The following values are all machine-learning estimates of the named functional's results, rather than calculations or measurements. Some random noise has been added.

The binding energy (drop in energy from two distant neutral defects to one neutral pair) that estimated HSE06 assigns to a single Ba atom replacing Si with H at a site normally held by Ge as its nearest neighbour in SiGe, ordered as zinc blende (the real alloy is random) is about 3.1 eV.
For an overlayer of RuAl(110) on Hf-ended SrHfO3(101) (orthorhombic perovskite structure) with O at a coverage of 0.35 ML at the buried interface (remark: this method failed a lab check: a work of adhesion's change between two substrates), we find the estimated r2SCAN+rVV10 film-substrate work of separation (including relaxation, with the impurity remaining on the surface where it is more stable) to be 1.26 J/m².
Modelling one W atom in place of a host Cu atom in the first coordination shell of Ga substituting for Cu in Cu2O with estimated HSE06, one finds that the neutral-pair binding energy (positive when the pair is more stable than its separate neutral parts) is 2.1 eV.
The interfacial work of separation for the Rh(001)/delafossite-type PdCoO2(01-12) boundary decorated with S impurities at 1.0e15 cm⁻² (remark: not checked against measurements), according to estimated r2SCAN, is 0.58 J/m².
The short answer is that the estimated HSE06 interstitial-to-cluster binding energy for interstitial Pt held at a single AlV defect in Si (Fd-3m) (remark: all defects neutral) is 4.8 eV.
Result for Os(0001)/B-ended ScB2(0001) (aluminium diboride structure) with a sheet density of 1.2e15 N atoms per cm² between film and substrate (remark: not checked against measurements), estimated r2SCAN level, interfacial work of separation: 1.2 J/m2.
In estimated r2SCAN, the interface segregation energy (referenced to the dopant inside the semiconductor, negative if the best interface site attracts it) associated with an extra Fe atom between lattice sites where Sc2Pt meets Si(110) (remark: an idealized interface) is -2.06 eV.
The estimated r2SCAN data give the dopant segregation energy (positive if the dopant prefers the semiconductor interior to every interface site) for N on a host lattice site at the interface of Si(110) with an overlayer of CoSi (FeSi type) (remark: an idealized interface) as -1.5 eV.
According to estimated r2SCAN+rVV10, the work of separation for Sb(0001) deposited over 2/3 ML of C on Ta-ended ε-Fe2N-type Ta2N(0001) (remark: this method has passed no lab check, and failed one on pairs that react) equals about 1.8 J/m2.
The estimated r2SCAN+rVV10 value of the relaxed film-substrate work of separation for an interface holding F at a coverage of 1.57 ML between Sb(0001) and Hf-ended HfB2(0001) (aluminium diboride structure) (remark: this method has passed no lab check, and failed one on pairs that react) is 0.53 J/m2.
Applied to rock salt-type KCl(001) coated with Au(111), with 1.1e15 C atoms per square centimetre at the boundary (remark: this method failed a lab check: a work of adhesion's change between two substrates), estimated r2SCAN+rVV10 gives the interfacial work of separation (both surfaces relaxed, impurity retained by the one that binds it more strongly) as about 0.4 J/m2.
The estimated HSE06 binding energy (drop in energy from two distant neutral defects to one neutral pair) for the Ta-on-Si substitution directly beside interstitial Hf in HfSiO4 is 0.3 eV.
